Estimates, from a fitted model

Columns: ML-estimated a lattice parameter [ångströms]; ML-estimated highest Γ-point phonon frequency [cm⁻¹]; ML-estimated tensile modulus [GPa]; ML-estimated compression modulus [GPa]; ML-estimated Debye temperature Θ_D [K]
rhombohedral Sr7Hf0.9V0.1B6O18 (R-3): 12.12 1400 87 60 400
cubic Bi14 Ca12 O33 (I-43d): 9.05 640 72 48.6 270
cubic Co2 K2 S7 (Fd-3m): 8.68 470 39.2 26.7 260
hexagonal As5 Ga1 Sr6 (P63/mcm): 9.91 220 61 43.6 240
huntite-type EuAl3B4O12: 8.96 1300 243 174 690
hexagonal Co1 Mg1 Mo3 O8 (P63mc): 5.430 810 186 165 490
Y2V3H3O9 (P63/m): 6.083 1600 161 130 510
tetragonal N2 Sn1 Ti5 (I4/mcm): 5.965 590 228 172 440